Neural-network predictions for materials that may not exist (not first-principles results)

the a-Ca₂Tb₂O₅–4H-SiC interface was studied in ML-r²SCAN with hybrid band edges (remark: a learned potential made the glass; this method failed a lab check; 4f levels left out), where its conduction-edge offset (Ca₂Tb₂O₅ relative to 4H-SiC) equals -0.43 eV.
the a-Er₀.₆Al₀.₄O₀.₉₁N₀.₃₉–4H-SiC interface was studied in ML-r²SCAN with hybrid band edges (remark: a learned potential made the glass; this method failed a lab check; 4f levels left out), where its conduction-edge offset (Er₀.₆Al₀.₄O₀.₉₁N₀.₃₉ relative to 4H-SiC) equals 0.16 eV.
the a-Nd₂Ca₂O₅–4H-SiC interface was studied in ML-r²SCAN with hybrid band edges (remark: a learned potential made the glass; this method failed a lab check; 4f levels left out), where its conduction-edge offset (Nd₂Ca₂O₅ relative to 4H-SiC) equals -0.48 eV.
amorphous Ga0.7Ti0.3O1.65 on monolayer WSe2 was studied in ML-r²SCAN with hybrid band edges (remark: a learned potential made the glass; this method failed a lab check), where its conduction-edge offset (Ga₀.₇Ti₀.₃O₁.₆₅ relative to WSe₂) equals 0.20 eV.
the a-Y₀.₆Nb₀.₄O₁.₁₆N₀.₅–single-layer MoTe₂ interface was studied in ML-r²SCAN with hybrid band edges (remark: a learned potential made the glass; this method failed a lab check), where its conduction-edge offset (Y₀.₆Nb₀.₄O₁.₁₆N₀.₅ relative to MoTe₂) equals 1.48 eV.
the a-Si₀.₇Y₀.₃O₁.₃₅N₀.₃₄–single-layer WSe₂ interface was studied in ML-r²SCAN with hybrid band edges (remark: a learned potential made the glass; this method failed a lab check), where its conduction-edge offset (Si₀.₇Y₀.₃O₁.₃₅N₀.₃₄ relative to WSe₂) equals 1.90 eV.
Within ML-r²SCAN with hybrid band edges, the a-B₀.₇Ca₀.₃O₁.₃₅–SiGe₃ interface (remark: a learned potential made the glass; this method failed a lab check) is found to have a conduction-edge offset (B₀.₇Ca₀.₃O₁.₃₅ relative to SiGe₃) of 3.49 eV.
Within ML-r²SCAN with hybrid band edges, the a-Si₀.₈Be₀.₂O₁.₈–GaAs interface (remark: a learned potential made the glass; this method failed a lab check) is found to have a conduction-edge offset (Si₀.₈Be₀.₂O₁.₈ relative to GaAs) of 3.90 eV.
Within ML-r²SCAN with hybrid band edges, the a-Si₀.₈Ga₀.₂O₁.₃₈N₀.₃₅–GaN interface (remark: a learned potential made the glass; this method failed a lab check) is found to have a conduction-edge offset (Si₀.₈Ga₀.₂O₁.₃₈N₀.₃₅ relative to GaN) of 2.86 eV.
Within ML-r²SCAN with hybrid band edges, the a-Zr₀.₉Ca₀.₁O₁.₉–Ga₂AsSb interface (remark: a learned potential made the glass; this method failed a lab check) is found to have a conduction-edge offset (Zr₀.₉Ca₀.₁O₁.₉ relative to Ga₂AsSb) of 2.08 eV.
Within ML-r²SCAN with hybrid band edges, the a-Sc₀.₇P₀.₃O₁.₁N₀.₄₇–GaN interface (remark: a learned potential made the glass; this method failed a lab check) is found to have a conduction-edge offset (Sc₀.₇P₀.₃O₁.₁N₀.₄₇ relative to GaN) of 2.08 eV.
Within ML-r²SCAN with hybrid band edges, the a-Hf₀.₈Ca₀.₂O₁.₈–single-layer WSe₂ interface (remark: a learned potential made the glass; this method failed a lab check) is found to have a conduction-edge offset (Hf₀.₈Ca₀.₂O₁.₈ relative to WSe₂) of 2.10 eV.